## Cd₂SiS₄ (P2₁/m, no. 11), at 300 K
ML-r²SCAN+rVV10 results
percentage of the inverse lifetime of heat-carrying phonons due to four-phonon collisions: 21

## Sr₁₁Mn₃Al₂N₁₃ (P2₁, no. 4), at 300 K
ML-r2SCAN results
percentage of the inverse lifetime of heat-carrying phonons due to four-phonon collisions: 6

## K₂Co₇AsH₂₁F₈ (P3, no. 143), at 300 K
ML-r2SCAN results
percentage of the inverse lifetime of heat-carrying phonons due to four-phonon collisions: 16

## Er₂Mn₂O₇ (Fd-3m, no. 227), at 300 K
ML-r2SCAN results
percentage of the inverse lifetime of heat-carrying phonons due to four-phonon collisions: 13

## Mg3(BO3)2 (R-3c), at 300 K
ML-r2SCAN results
percentage of the inverse lifetime of heat-carrying phonons due to four-phonon collisions: 13

## CuMoSe₂ (R3m, no. 160), at 300 K
ML-r2SCAN results
percentage of the inverse lifetime of heat-carrying phonons due to four-phonon collisions: 12

## CaMgF4 (I41md), at 300 K
ML-r²SCAN+U results
percentage of the inverse lifetime of heat-carrying phonons due to four-phonon collisions: 15

## BaMg₅P₄ (P-3m1, no. 164), at 300 K
ML-r²SCAN+rVV10 results
percentage of the inverse lifetime of heat-carrying phonons due to four-phonon collisions: 14

## Ba₂SnS₄ (Amm2, no. 38), at 300 K
ML-r²SCAN+rVV10 results
percentage of the inverse lifetime of heat-carrying phonons due to four-phonon collisions: 21

## olivine-type Mn₂SiSe₄, at 300 K
ML-r2SCAN results
percentage of the inverse lifetime of heat-carrying phonons due to four-phonon collisions: 8

## Zn₃MgSe₄ (P-43m, no. 215), at 300 K
ML-r2SCAN results
percentage of the inverse lifetime of heat-carrying phonons due to four-phonon collisions: 15

## Hf₃N₄ (P6₃mc, no. 186), at 300 K
ML-r2SCAN results
percentage of the inverse lifetime of heat-carrying phonons due to four-phonon collisions: 8

## MgBeS₂ (Pmc2₁, no. 26), at 300 K
ML-r2SCAN results
percentage of the inverse lifetime of heat-carrying phonons due to four-phonon collisions: 6

## NiV₃O₈ (P1, no. 1), at 300 K
ML-r²SCAN+U results
percentage of the inverse lifetime of heat-carrying phonons due to four-phonon collisions: 7

## RbSrNbS₄ (P2₁2₁2₁, no. 19), at 300 K
ML-r²SCAN+rVV10 results
percentage of the inverse lifetime of heat-carrying phonons due to four-phonon collisions: 17

## Ag₂ZnSiTeSe₃ (Cm, no. 8), at 300 K
ML-r2SCAN results
percentage of the inverse lifetime of heat-carrying phonons due to four-phonon collisions: 28